Machine-learning estimates, not calculations

Formula, Method, Remark, Separation work [J/m^2]
tetragonal FeNi (001) on a cubic Ag (111) substrate, surrogate r2SCAN+rVV10, -, 2.8
cubic ScAl3 (110) on an orthorhombic PbZrO3 (100) substrate, surrogate r2SCAN+rVV10, this method failed a lab check: work of separation, 1.2
tetragonal TaP (103) on a rhombohedral Al2O3 (01-12) substrate, surrogate r2SCAN+rVV10, this method failed a lab check: work of separation, 0.7
cubic LaSb (100) on a cubic FeRh (110) substrate, surrogate r2SCAN+rVV10, -, 2
Fd-3m Bi2Ru2O7(111) on Im-3m K(100), surrogate r2SCAN+rVV10, -, 1.8
cubic CoSi2 (110) on a cubic RuAl (110) substrate, surrogate r2SCAN+rVV10, -, 4.5
Ibam SiS2(100) on F-43m ZnS(110), surrogate r2SCAN+rVV10, -, 0.2
hexagonal Nb3Te4 (10-10) on a tetragonal W5Si3 (101) substrate, surrogate r2SCAN+rVV10, -, 2.1